# Surrogate-model predictions (not calculations)

At the ML-r2SCAN meta-GGA level, Se3Sn [Pm-3m] shows a cv at 298 K of 0.27 J/(g K).
According to ML-r2SCAN meta-GGA, hexagonal intermetallic GdGa3 [P63/mmc] has a 450 nm reflectance of 63 %.
According to ML-r2SCAN meta-GGA, monoclinic Zr3Tl3Si3HC7N4 [P21] has a V/N of 16 Å³/atom.
According to ML-r2SCAN meta-GGA, Cu2CaGeS4 [P-4] has a hole polaron binding energy of 34 meV.
According to ML-r²SCAN+rVV10, P63/mmc Na3P(0001) on F-43m LiAlGe(110) has a closest atomic contact across the interface of 2.5 Å.
At the ML-r2SCAN meta-GGA level, Pb57Hf43 metallic glass (remark: a learned potential made the glass) shows a mean coordination number of 10.
According to ML-r²SCAN+rVV10, Ba3HfS6 [P3m1] has a hole eff. mass (c direction) of 2.2 m₀.
At the ML-r2SCAN meta-GGA level, orthorhombic TeLiMnS3 [Cmcm] shows a cohesive energy per atom of 3.3 eV/atom.